Estimated by a model fitted to DFT

[ML-predicted HSE06] β-Si3N4, Mg_Si-Nb_Si complex: binding energy (positive if they attract) (between neutral defects) = 3.58 eV
[ML-estimated HSE06] zircon-type HfSiO4, Al on Si's site next to Re on Hf's site: pair binding energy (Al_Si(-1) + Re_Hf(0) → Al_Si–Re_Hf(-1)) = 0.14 eV
[ML-estimated HSE06] zinc-blende GaAs (space group F-43m), Mg atom occupying a Ga site beside Mg at a Ga site: binding energy evaluated at the conduction band's bottom = -0.32 eV
[surrogate HSE06] In0.5Ga0.5As, with In and Ga in alternate (001) planes (the real alloy is mostly random), one F atom in an interstitial position and C on the In sublattice side by side: reaction energy gain for C_In(+1) + F_i(0) → C_In–F_i(+1) = 0.66 eV
[estimated HSE06] fluorite CaF2, As substituting for Ca adjacent to the Mg-on-Ca substitution: binding energy (Fermi level at the conduction band's bottom) = 0.19 eV
[estimated HSE06] wurtzite ZnO, Mn_i-Zn_i complex: binding energy (positive if they attract) (between neutral defects) = 0.95 eV
[ML-predicted HSE06] θ-Al2O3, complex of P replacing an Al atom and a Cu interstitial: energy released by the reaction P_Al(-2) + Cu_i(+1) → P_Al–Cu_i(-1) = 2.73 eV
[ML-predicted HSE06] diamond-cubic Ge (space group Fd-3m), single F interstitial as a nearest neighbour of Co at an interstitial site: energy gain upon Co_i(+1) + F_i(-1) → Co_i–F_i(0) = 0.52 eV
[surrogate HSE06] HfZrO4 (space group Pc), B_Hf-I_O pair, an ordered alloy: reaction energy gain for B_Hf(+1) + I_O(+3) → B_Hf–I_O(+4) = 3.92 eV
[ML-HSE06] 3C-SiC, Al_C-Sc_Si pair: complex binding energy for total charge +2 = 1.76 eV
[ML-predicted HSE06] rutile GeO2 (space group P42/mnm), nearest-neighbour configuration of a vacant Ge site and Li at an interstitial site: stabilization energy of the pair in v_Ge(-3) + Li_i(+1) → v_Ge–Li_i(-2) = 3.2 eV
[ML-estimated HSE06] diamond cubic Si (space group Fd-3m), interstitial Mn next to interstitial vanadium (V, which isn't a vacancy): E_bind for neutral defects (positive means attraction) = 1.29 eV
[ML-estimated HSE06] wurtzite AlN, complex of titanium replacing an aluminum atom and a Co_i interstitial: neutral-state association energy = 1.15 eV
[estimated HSE06] tetragonal rutile SnO2, Sc at a site normally held by Sn as a nearest neighbour of the Al_Sn substitutional defect: charge-neutral pair binding energy = 0.79 eV
[ML-estimated DFT-HSE06] α-GaN, Na substitutional on Ga paired with vanadium in an interstitial position: complex binding energy (energy released on pairing) for Na_Ga (q = -2) + vanadium_i (q = +1) → (Na_Ga–vanadium_i) (q = -1) = 1.82 eV
[ML-predicted HSE06] InGaZnO4 (space group P2/m), nearest-neighbour configuration of the Sc-on-Ga substitution and one Al atom in place of a host In atom, an ordered alloy: binding energy (positive if they attract) (Al_In(0) + Sc_Ga(0) → Al_In–Sc_Ga(0)) = 0.09 eV
[ML-predicted HSE06] cubic In2O3, Be-on-In substitution and Ga on the In sublattice side by side: reaction energy gain for Be_In(+1) + Ga_In(0) → Be_In–Ga_In(+1) = 0.23 eV
[ML-predicted HSE06] polar orthorhombic HfO2 (space group Pca21), complex of a tellurium atom occupying an oxygen site and a C_i interstitial: binding energy associated with Te_O(0) + C_i(-2) → Te_O–C_i(-2) = 0.64 eV
[estimated HSE06] hexagonal La2O3, Ga-on-La substitution and Si substituting for La on neighbouring sites: binding energy (attraction positive) for Ga_La(+1) + Si_La(+1) → Ga_La–Si_La(+2) = 0.36 eV
[ML-estimated HSE06] bulk 2H-WS2, substitutional Li on the W sublattice next to an O atom occupying a S site: binding energy of the 0 complex = 0.79 eV
[ML-predicted HSE06] anatase TiO2, Cl_O-F_O pair: energy gain upon Cl_O(+3) + F_O(+1) → Cl_O–F_O(+4) = -0.15 eV
[estimated HSE06] zinc-blende InP, Ga on In's site next to Mo on In's site: equilibrium binding energy at the valence band's top = -0.06 eV
[surrogate HSE06] β-Ga2O3, Ta in place of one Ga atom next to a Na atom at an interstitial site: binding energy of the complex formed via Ta_Ga(+1) + Na_i(+1) → Ta_Ga–Na_i(+2) = -0.33 eV
[surrogate HSE06] SiGe, ordered as zinc blende (the real alloy is random), B on the Ge sublattice as a nearest neighbour of Ru occupying one Ge site: binding energy (positive if they attract) (B_Ge(-1) + Ru_Ge(0) → B_Ge–Ru_Ge(-1)) = 0.05 eV